Surrogate-model predictions

With ML-DFT (r2SCAN), we obtain for a-SiO2/(W,Zr)O_x/a-HfO2 (interlayer with W:Zr = 50:50 and 10.9×10¹⁴ cations cm⁻²) (remark: a learned potential made the glass; this method failed a lab check; the HfO2 is largely crystalline) a Vth change of -0.150 V.
With ML-DFT (r2SCAN), we obtain for the amorphous SiO2/HfO2 interface modified by an oxide layer of 75 at.% Ti and 25 at.% W on a cation basis (remark: a learned potential made the glass; this method failed a lab check; the HfO2 is largely crystalline) a Vth change of -0.150 V.
Calculations on the amorphous SiO2/HfO2 interface modified by an oxide layer of 75 at.% Ra and 25 at.% Zr on a cation basis with ML-DFT (r2SCAN) (remark: a learned potential made the glass; this method failed a lab check; the HfO2 is largely crystalline) yield a Vth change of -0.923 V.
Calculations on amorphous SiO2/HfO2 with an oxide layer of 75% Sn and 25% P with ML-DFT (r2SCAN) (remark: a learned potential made the glass; this method failed a lab check; the HfO2 is largely crystalline) yield a Vth change of -0.159 V.
With ML-DFT (r2SCAN), we obtain for the amorphous SiO2/HfO2 interface modified by an oxide layer of 75 at.% C and 25 at.% Pr on a cation basis (remark: a learned potential made the glass; this method failed a lab check; the HfO2 is largely crystalline) a Vth change of -0.618 V.
With ML-DFT (r2SCAN), we obtain for the amorphous SiO2/HfO2 interface modified by an oxide layer of 50 at.% Ac and 50 at.% Sr on a cation basis (remark: a learned potential made the glass; this method failed a lab check; the HfO2 is largely crystalline) a Vth change of -0.920 V.
Calculations on the amorphous SiO2/HfO2 interface modified by an oxide layer of 50 at.% Ag and 50 at.% Al on a cation basis with ML-DFT (r2SCAN) (remark: a learned potential made the glass; this method failed a lab check; the HfO2 is largely crystalline) yield a Vth change of -0.634 V.
With ML-DFT (r2SCAN), we obtain for the amorphous SiO2/HfO2 interface modified by an oxide layer of 50 at.% Lu and 50 at.% Sc on a cation basis (remark: a learned potential made the glass; this method failed a lab check; the HfO2 is largely crystalline) a Vth change of -0.188 V.
With ML-DFT (r2SCAN), we obtain for amorphous SiO2/HfO2 with an oxide layer of Zr, at 3.6×10¹⁴ cations/cm² (remark: a learned potential made the glass; this method failed a lab check; the HfO2 is largely crystalline) a Vth change of -0.091 V.
With ML-DFT (r2SCAN), we obtain for the amorphous SiO2/HfO2 interface modified by an oxide layer of 50 at.% Gd and 50 at.% Sr on a cation basis (remark: a learned potential made the glass; this method failed a lab check; the HfO2 is largely crystalline) a Vth change of -0.859 V.
With ML-DFT (r2SCAN), we obtain for the amorphous SiO2/HfO2 interface modified by an oxide layer of 50 at.% Gd and 50 at.% La on a cation basis (remark: a learned potential made the glass; this method failed a lab check; the HfO2 is largely crystalline) a Vth change of -0.561 V.
With ML-DFT (r2SCAN), we obtain for the amorphous SiO2/HfO2 interface modified by an oxide layer of 75 at.% Sm and 25 at.% C on a cation basis (remark: a learned potential made the glass; this method failed a lab check; the HfO2 is largely crystalline) a Vth change of -0.465 V.